Estimates, from a fitted model

Columns: ML-estimated enthalpy of formation ΔH_f [eV/atom]; ML-estimated linear expansion coefficient [10⁻⁶/K]; ML-estimated maximum zone-centre phonon frequency [cm⁻¹]
RbMo3 0.32 14 296
FeI₃ (P2₁/c) -0.30 28 220
Sr₃Ca₂B₂Pd₃O₁₄ -2.3 11 1113
Pd₂Gd -0.9 12 205
Eu₃C₃S₃IF₅ -2.1 18 968
Sr2EuO3F (P4/nmm) -3.5 12 537
Er₂SiTeO₄ -3.2 10 883
Zn₃Cs₄H₁₀ -0.29 32 1584
TeMnCl₅ -1.0 25 337
Zr₃Na₄O₈ -3.0 14 633
AlSr₃H₉ -0.49 16 1648
TaNi -0.26 9 260
Ru₀.₈Pt₀.₂ 0.01 6.8 241
La0.5Y0.5CoO2.992 -2.6 11 688
HgCs₂SI₂ -1.1 33 297
DyBrS (P4/nmm) -2.3 17 300
H₂HfNiO₆S₂ -1.7 11 1983
Fe₃Dy₄K₂Br₆Cl₁₄ -2.0 21 308
NaCsO -1.3 29 341
EuCu4 -0.12 18 219
NdEuSe3 -2.1 13 193
GeWO4 -2.0 5.4 835
Ag₂Pr₂H₂SeO₈ -1.8 14 1651
AsO4 -0.58 24 1145
TmSi₂Pd₁₀ -0.67 12 318
Mo₂Ag₃Al₁₀Tb₂ -0.36 12 357
HBrO3 -0.25 46 1763
Ge₀.₈Bi₀.₂ 0.04 12 216
Be2Ge -0.09 10 512
Cu₂Ba₃ -0.07 24 143
GdRhO3 -2.5 8 639
Si2Bi2S2 -0.35 14 549